ML estimates for materials that may not exist:

We ran ML-hybrid DFT (HSE06) on the (10-10) surface of SrAgAlF6 (space group P-31c) (from the bulk band edges) and found that its ionization potential is 7.2 eV.
We ran ML-hybrid DFT (HSE06) on a monoclinic In₃AsP₂(010) slab (space group Cc) (from the bulk band edges) and found that its ionization potential is 5.5 eV.
When a triclinic GdMnCu₃As₃O₁₄(11-1) slab (space group P1) (from the bulk band edges) is calculated with ML-hybrid DFT (HSE06), the ionization potential is 7.9 eV.
When an orthorhombic Ac₂La₃Sb₅Se₅(120) slab (space group Pna2₁) (from the bulk band edges) is calculated with ML-hybrid DFT (HSE06), the ionization potential is 4.3 eV.
We ran ML-DFT (r2SCAN) on the (110) surface of Na2TiF6 (space group P42/mnm) (from the bulk band edges) and found that its ionization potential is 9.7 eV.
We ran ML-hybrid DFT (HSE06) on the (100) surface of Na2Zn2C12O12·2H2O (space group P21/c) (from the bulk band edges) and found that its ionization potential is 7.1 eV.
When a triclinic Ti₃TaO₈(11-1) slab (space group P1) (from the bulk band edges) is calculated with ML-hybrid DFT (HSE06), the ionization potential is 5.4 eV.
When the (2-21) surface of C7H12ClNO6 (space group P-1) (from the bulk band edges) is calculated with ML-DFT (r2SCAN), the ionization potential is 6.4 eV.
When a monoclinic Mn₁₅CrO₃₂(001) slab (space group C2/m) (from the bulk band edges) is calculated with ML-r2SCAN+U, the ionization potential is 7.7 eV.
We ran ML-r2SCAN+U on the (011) surface of Dy5Si2BO13 (space group P21/m) (from the bulk band edges) (remark: 4f levels left out) and found that its ionization potential is 6.8 eV.
We ran ML-hybrid DFT (HSE06) on the (20-21) surface of SrLuAsO (space group P63mc) (from the bulk band edges) and found that its ionization potential is 3.7 eV.
When the (100) surface of CrF4 (space group C2/c) (from the bulk band edges) is calculated with ML-hybrid DFT (HSE06), the ionization potential is 10.8 eV.